Predictions of a model fitted to DFT (not simulated directly):

With ML-DFT (r2SCAN), we obtain for tetragonal Al3Zn8In3 (space group P42/nmc, tetragonal) an E_coh per atom of 2.0 eV atom⁻¹.
Calculations on rhombohedral LaAg3S3 (space group R-3, rhombohedral) with ML-r2SCAN+rVV10 and r2SCAN yield a band center of the strongest IR absorption of 188 cm⁻¹.
With ML-DFT (r2SCAN), we obtain for La2Ti3MnB3OsC (space group P-42m) a DOS at the Fermi level of 0.46 per eV per atom.
Calculations on tetragonal YPd5P (space group P4/mmm, tetragonal) with ML-DFT (r2SCAN) yield a C13 of 116 GPa.
Calculations on Mg2CdSnSe4 (space group I-42m) with ML-r2SCAN+rVV10 yield a density of 4.3 g/cm³.
With ML-DFT (r2SCAN), we obtain for monoclinic Y24AgAl7O48 (space group Cm, monoclinic) a predicted slope of Eg versus the natural logarithm of volume of -1.0 eV.
Calculations on cubic erbium ruthenate (space group Fd-3m, cubic) with ML-DFT (r2SCAN) yield a C11 of 349 GPa.
Calculations on TiW4 (space group R-3m) with ML-DFT (r2SCAN) yield a C13 of 193 GPa.
With ML-r2SCAN + spin-orbit coupling, we obtain for orthorhombic Cs3PaS4 (space group Cmmm, orthorhombic) a spin-splitting energy ΔE (VB) of 0.0 meV.
With ML-DFT (r2SCAN), we obtain for tetragonal CaMn4Al5 (space group P4/mmm, tetragonal) (remark: probably metallic, and in good metals electrons carry most of the heat) a minimum phonon thermal conductivity of 1.2 W m-1 K-1.
With ML-DFT (r2SCAN), we obtain for orthorhombic Zr2MnN (space group Cmcm, orthorhombic) a largest atomic magnetic moment of 3.4 Bohr magnetons.
With ML-r2SCAN+U, we obtain for NiFeAs4O8 (space group P-4b2) (at 300 K) a median heat-carrier lifetime of 13 ps.